Estimated by a model fitted to DFT

R-3c Cr2O3(0001) on P212121 As2O5(110) by ML-estimated r²SCAN+rVV10 -> work of separation 1.31 J/m²
cubic Ac(110) on an orthorhombic AlInN₂(100) [wurtzite (11-20)] substrate by ML-estimated r²SCAN+rVV10 (remark: this method failed a lab check: work of separation) -> work of separation 2.34 J/m²
monoclinic ScTaO₄(110) on a monoclinic ZrS₃(001) substrate by ML-estimated r²SCAN+rVV10 -> work of separation 0.38 J/m²
cubic CsPbCl₃(100) on a tetragonal ZrO₂(001) substrate by ML-estimated r²SCAN+rVV10 -> work of separation 0.42 J/m²
monoclinic MoO₂(100) on a monoclinic TiO(001) substrate by ML-estimated r²SCAN+rVV10 -> work of separation 2.65 J/m²
tetragonal TiAl(001) on a cubic Sc₃InN(100) substrate by ML-estimated r²SCAN+rVV10 -> work of separation 2.99 J/m²
cubic ThGe(100) on a cubic BaTe(100) substrate by ML-estimated r²SCAN+rVV10 (remark: this method failed a lab check: work of separation) -> work of separation 0.59 J/m²
Pb(001)/V-ended SrVO₃(001) interface by ML-estimated r²SCAN+rVV10 (remark: this method has passed no lab check, and failed one on pairs that react) -> work of separation 0.59 J/m²
Im-3m V(100) on Pnnm CuSe2(001) by ML-estimated r²SCAN+rVV10 -> work of separation 4.25 J/m²
cubic LaMg₃(111) on a cubic ScPt(110) substrate by ML-estimated r²SCAN+rVV10 -> work of separation 2.1 J/m²
hexagonal WC(112̄0) on a hexagonal PtSb(101̄0) substrate by ML-estimated r²SCAN+rVV10 -> work of separation 2.1 J/m²
hexagonal Os(101̄1) on an orthorhombic Nb₂C(100) substrate by ML-estimated r²SCAN+rVV10 -> work of separation 5.06 J/m²
Fd-3m YPt2(111) on P21/c MoO2(10-1) by ML-estimated r²SCAN+rVV10 -> work of separation 3.34 J/m²
hexagonal Nb₂GaC(0001) on a rhombohedral Pt₃Te₄(0001) substrate by ML-estimated r²SCAN+rVV10 -> work of separation 2.67 J/m²
hexagonal MgB₂(0001) on a trigonal CaMg₂Sb₂(0001) substrate by ML-estimated r²SCAN+rVV10 (remark: this method failed a lab check: work of separation) -> work of separation 1.69 J/m²
Pnma CaSnO3(010) on Pnma Sr2Sn(001) by ML-estimated r²SCAN+rVV10 -> work of separation 1.78 J/m²
orthorhombic HfSi₂(021) on a cubic Mo(110) substrate by ML-estimated r²SCAN+rVV10 -> work of separation 4.04 J/m²
cubic Na(100) on a tetragonal TaRu(110) substrate by ML-estimated r²SCAN+rVV10 -> work of separation 1.45 J/m²
cubic Cu(100) on a monoclinic Ni₃Sn₄(001) substrate by ML-estimated r²SCAN+rVV10 -> work of separation 2.43 J/m²
La(111) on HfO2(110) (polar orthorhombic hafnia structure) by ML-estimated r²SCAN+rVV10 (remark: this method failed a lab check: a work of adhesion's change between two substrates) -> work of separation 1.83 J/m²
orthorhombic Rb₂PtS₂(013) on an orthorhombic Pb₂OClF(010) substrate by ML-estimated r²SCAN+rVV10 -> work of separation 0.56 J/m²
Fm-3m ScSe(100) on Pm-3m KZnF3(100) by ML-estimated r²SCAN+rVV10 (remark: this method failed a lab check: work of separation) -> work of separation 1 J/m²
hexagonal Sr(0001) on a cubic Ni(100) substrate by ML-estimated r²SCAN+rVV10 -> work of separation 2.5 J/m²
cubic TaN(100) on a cubic GaSb(110) substrate by ML-estimated r²SCAN+rVV10 (remark: this method failed a lab check: work of separation) -> work of separation 1.27 J/m²
P-6m2 LiPd(10-10) on Pnnm CuSe2(010) by ML-estimated r²SCAN+rVV10 -> work of separation 1.76 J/m²
Fe(110) on TiAl-ended Ti3AlN(001) (antiperovskite structure) by ML-estimated r²SCAN+rVV10 (remark: this method has passed no lab check, and failed one on pairs that react) -> work of separation 3.71 J/m²
cubic NdPt₂(111) on a rhombohedral PtTe(0001) substrate by ML-estimated r²SCAN+rVV10 -> work of separation 1.84 J/m²
orthorhombic RuSb₂(010) on a tetragonal YPO₄(110) substrate by ML-estimated r²SCAN+rVV10 -> work of separation 0.4 J/m²
orthorhombic Pd₇Se₄(010) on a cubic YbHg(110) substrate by ML-estimated r²SCAN+rVV10 -> work of separation 2.85 J/m²
hexagonal La(0001) on a rhombohedral MgPSe₃(0001) substrate by ML-estimated r²SCAN+rVV10 (remark: this method failed a lab check: work of separation) -> work of separation 1.71 J/m²
cubic Rh(100) on an orthorhombic PdGe(111) substrate by ML-estimated r²SCAN+rVV10 -> work of separation 4.1 J/m²
cubic MgAu(110) on a tetragonal TaP(103) substrate by ML-estimated r²SCAN+rVV10 -> work of separation 1.65 J/m²